Estimated by a model fitted to DFT

## Ca(001) on HfC(110) (rock salt structure)
estimated r2SCAN+rVV10 results
remark: this method has passed no lab check, and failed one on pairs that react
W_sep: 2.72 J/m^2

## ScAlN2(110) [Pmc2_1] [wurtzite (10-10)] covered by YB2(11-20) [P6/mmm]
estimated r2SCAN+rVV10 results
remark: this method failed a lab check: work of separation
W_sep: 2 J/m^2

## CaTiO3(010) [Pnma] covered by YMg(100) [Pm-3m]
estimated r2SCAN+rVV10 results
remark: this method failed a lab check: work of separation
W_sep: 3.61 J/m^2

## R-3 SbI3(0001) on I4/mmm Sr3Ti2O7(001)
estimated r2SCAN+rVV10 results
W_sep: 0.35 J/m^2

## Li(110) deposited on NaF(001)
estimated r2SCAN+rVV10 results
remark: this method failed a lab check: a work of adhesion's change between two substrates
W_sep: 0.5 J/m^2

## MgS(100) [Fm-3m] covered by LaRu2(100) [Fd-3m]
estimated r2SCAN+rVV10 results
remark: this method failed a lab check: work of separation
W_sep: 1.47 J/m^2

## InP(111)B [F-43m] covered by Li3As(0001) [P6_3/mmc]
estimated r2SCAN+rVV10 results
W_sep: 1.04 J/m^2

## Ir4Si5(100) [P2_1/m] covered by MnPd(110) [P4/mmm]
estimated r2SCAN+rVV10 results
W_sep: 3.09 J/m^2